Estimated by a model fitted to DFT

Mn migration by the vacancy mechanism in NiSi (Pnma) (orthorhombic, on Si's site, paired with a vacancy of Si) was studied in surrogate DFT-r2SCAN, where its migration barrier equals 1.72 eV.
Migration of the As interstitial in bixbyite Y₂O₃ (Ia3̄) (q=+1) was studied in estimated DFT-r2SCAN, where its migration barrier equals 1.11 eV.
Within surrogate DFT-HSE06, a complex of O-site N and Zr-site W in monoclinic ZrO₂ (remark: shallow levels aren't counted) is found to have a charge-state transition level (4+/+) referenced to the VBM of 1.24 eV.
Within ML-estimated DFT-HSE06, a complex of a Si vacancy defect and N in an interstitial position in alpha-quartz SiO₂ (P3₂21) (remark: shallow levels aren't counted) is found to have an acceptor ionization energy (0/−) of 3.15 eV.
A complex of W-site Sn and a Se vacancy defect in 2H-WSe₂ was studied in surrogate DFT-HSE06, where its binding energy of the complex ((Sn(W)–v(Se))[0] formed from Sn(W)[0] + v(Se)[0], positive if bound) equals 0.63 eV.
Within ML-DFT-HSE06, a complex of C-site Cl and a C vacancy defect in beta-SiC (remark: shallow levels aren't counted) is found to have a charge-state transition level (3+/2+) referenced to the VBM of 1.03 eV.
Sr on Zr's site next to Sr on Zr's site in HfZrO4 (Pc) (an ordered alloy) was studied in estimated DFT-HSE06 (remark: shallow levels aren't counted), where its charge-state transition level (2−/4−) referenced to the VBM equals 1.71 eV.
Within ML-estimated DFT-HSE06, a complex of O-site N and Ga-site Nb in monoclinic Ga₂O₃ is found to have a binding energy of the complex (neutral defects, positive if bound) of 1.77 eV.